Machine-learning estimates, not calculations

At the estimated r2SCAN+rVV10 level, TaRu (101) (P4/mmm) on top of PdSb₂ (110) (Pa3̄) shows a work of separation of 2.82 J/m².